{"compound": "TeWO₅", "space_group": "No. 2", "system": "(101) slab", "method": "ML-r²SCAN", "surface energy σ [J m⁻²]": 0.40}
{"compound": "LaGeP₄", "space_group": "No. 11", "method": "ML-r2SCAN+D4", "bulk modulus B0 [GPa]": 61}
{"compound": "Th₃Co₂Ge₃As₂", "space_group": "No. 166", "method": "ML-r²SCAN", "predicted Eg [eV]": 0.00}
{"compound": "TmTiCr2Se4S", "space_group": "Pm-3m", "method": "ML-r²SCAN", "remark": "4f levels left out", "predicted Eg [eV]": 0.00}
{"compound": "P2₁/m Zn₃Mo₂O₉(001)/Ibam SiSe₂(010) interface", "method": "ML-r2SCAN+rVV10 with HSE06 band edges", "VBO (Zn₃Mo₂O₉ − SiSe₂) [eV]": -0.71}
{"compound": "ZrO₂/Au₃Tl interface", "method": "ML-r²SCAN", "remark": "a learned potential made the glass; this method failed a lab check", "Φm,eff [eV]": 4.37}
{"compound": "HfS₂", "space_group": "No. 227", "system": "Nb_{Hf} defect", "method": "ML-HSE", "remark": "further charges may be stable", "donor level (+1/0) above Ev [eV]": 1.04}
{"compound": "Si₂₉.₉La₅.₇O₅₆.₇N₇.₇ glass", "method": "ML-HSE", "remark": "a learned potential made the glass", "predicted Eg including tail states [eV]": 4.89}
{"compound": "Si2O3Cl2", "space_group": "I213", "system": "Cl migration by the vacancy mechanism, charge: 2, path: the easiest", "method": "ML-r2SCAN on a learned potential's paths", "activation energy for migration [eV]": 0.60}
{"compound": "MnSn₃S₄O₄", "space_group": "No. 61", "method": "ML-r2SCAN+rVV10", "remark": "without LO-TO splitting", "highest phonon wavenumber at q = 0 (without LO–TO splitting) [1/cm]": 658}
{"compound": "InAlAs (In fraction 0.75)/In₀.₀₆₂₅Ga₀.₉₃₇₅As₀.₃₁₂₅Sb₀.₆₈₇₅ grown on GaAs₀.₇₅Sb₀.₂₅(110)", "method": "ML-HSE06 + spin-orbit coupling", "remark": "this method failed a lab check", "CBO (In₀.₀₆₂₅Ga₀.₉₃₇₅As₀.₃₁₂₅Sb₀.₆₈₇₅ − In₀.₇₅Al₀.₂₅As) [eV]": 0.30}
{"compound": "I4₁/amd ThCl₄(001)/P6₃/mmc WSe₂(0001) interface, lattice match 2", "method": "ML-r2SCAN+rVV10 with HSE06 band edges", "VBO (ThCl₄ − WSe₂) [eV]": -3.04}